At the ML-r²SCAN+U level, Li3Ni2F7 (I4/mmm, No. 139) shows a magnetic polarization J of 0.003 T.

According to ML-r²SCAN, CuGa2Se4 (Fd-3m, No. 227) has a magnetic polarization J of 0.033 T.

At the ML-r²SCAN level, Ti2V9Se16 (P-1, No. 2) shows a magnetic polarization J of 0.219 T.

At the ML-r²SCAN+U level, CoTa2O6 (Pbcn) shows a magnetic polarization J of 0.004 T.